# Predictions of a model fitted to DFT for materials that may not exist (not calculations)

amorphous SiO2–HfO2 dielectric stack incorporating a layer of Po–Dy–O with cation fractions of 50% Po and 50% Dy / ML-r²SCAN (remark: a learned potential made the glass; this method failed a lab check; the HfO2 is largely crystalline) / threshold shift: -0.736 V
amorphous SiO2/HfO2 with an oxide layer of 75% Tm and 25% Te / ML-r²SCAN (remark: a learned potential made the glass; this method failed a lab check; the HfO2 is largely crystalline) / threshold shift: -0.340 V
amorphous SiO2–HfO2 dielectric stack incorporating a layer of Mo–Lu–O with cation fractions of 75% Mo and 25% Lu / ML-r²SCAN (remark: a learned potential made the glass; this method failed a lab check; the HfO2 is largely crystalline) / threshold shift: -0.166 V
amorphous SiO2/HfO2 with an oxide layer of 50% Be and 50% Y, at 3.6×10¹⁴ cations/cm² / ML-r²SCAN (remark: a learned potential made the glass; this method failed a lab check; the HfO2 is largely crystalline) / threshold shift: -0.192 V